These calculated values have been blurred a little, so none is exact.

The approximate HSE06 + SOC functional places the conduction band offset ΔE_c (positive if lower in the first layer) for the In₀.₃₇₅Al₀.₀₆₂₅Ga₀.₅₆₂₅As–GaAs heterointerface, strained to GaAs (001) at about 0.12 eV.
For the metastable (1-/2-) double acceptor level below the conduction band for C on N's site next to O on N's site in Si2N2O (Cmc21), the approximate DFT-HSE06 value is 1.43 eV.
The approximate PBE0 prediction for the (0/2-) transition level above the valence band of the Sc_Hf-Hᵢ complex in orthorhombic hafnium oxide (HfO₂) (Pca2₁) is 5.0 eV.
Approximate DFT-HSE06 | the Nb_Hf-Nᵢ complex in monoclinic hafnium oxide (remark: Nb_Hf–N_i can rearrange into a lower defect) | metastable (1+/0) donor level below the conduction band | about 3.72 eV
The approximate DFT-HSE06 functional places the dopant segregation energy (interface minus Si bulk) for Mg in place of Ge or Si at the interface of Si0.5Ge0.5 on Si(001) (1.69×10¹⁴ per cm²) (remark: the alloy is an ordered stand-in) at about -0.53 eV.
In the approximate r2SCAN+rVV10 description of monolayer PtS2 on Pt(111), the unrelaxed interfacial cleavage energy is 2.01 J/m^2.
The approximate DFT-r2SCAN functional places the (1+/0) donor level above the valence band for the C_N-Hᵢ complex in 2H-aluminum nitride at -0.03 eV.
Approximate DFT-r2SCAN predicts the dopant energy at the interface relative to that in bulk Al₀.₂₅Ga₀.₇₅As for the Be-on-Al or Be-on-Ga substitutional defect at the interface of Al₀.₂₅Ga₀.₇₅As on (001) GaAs (0.78×10¹⁴ per cm²) to be -0.06 eV.
For Nb on W's site next to P on Se's site in 2H-WSe2 (P63/mmc), the approximate DFT-HSE06 binding energy of the complex (neutral pair from neutral constituents, positive if bound) is about -0.54 eV.
We report the approximate DFT-r2SCAN binding energy of the complex (C_O′ + Ga_Si′ → (C_O-Ga_Si)′′, positive if bound) for the C_O-Ga_Si complex in alpha-quartz silica (remark: C_O–Ga_Si can rearrange into a lower defect) as -1.0 eV.
Checked the approximate DFT-HSE06 shift of the VBO and CBO (In₀.₅Ga₀.₅As − InP) for Cl_i at the In₀.₅Ga₀.₅As/InP(001) heterointerface (1.43×10¹⁴ per cm²) (remark: a nearly equal site gives another shift) and got -0.08 eV.
The grain boundary segregation free energy obtained with approximate DFT-r2SCAN for Sn solute in hcp Co at 700 K is about -0.19 eV.
Q: What is the approximate DFT-r2SCAN dopant energy at the interface relative to that in bulk GaP for the oxygen interstitial defect at the interface formed by GaP on the (001) face of silicon (0.84×10¹⁴ per cm²)? A: about -1.59 eV.
The short answer is that the approximate DFT-r2SCAN work of separation with slabs frozen at the interface geometry for MnRu/a-Al₂O₃ (remark: a learned potential made the glass) is about 1.5 J/m^2.
Note that the approximate DFT-HSE06 binding energy of the complex (Fermi energy at the conduction band edge, positive if bound) for the Ca_Y-Zr_Y complex in bixbyite yttrium oxide is about -0.3 eV.
Q: What is the approximate DFT-HSE06 binding energy of the complex (Fermi energy at the valence band edge, positive if bound) for the Zn_Ga-V_As complex in CuAu-type GaInAs₂ (an ordered alloy)? A: about 0.54 eV.
Next is the O_N-Si_Ga complex in hexagonal gallium nitride, where approximate DFT-HSE06 puts the metastable (1+/0) donor level below the conduction band at -0.24 eV.
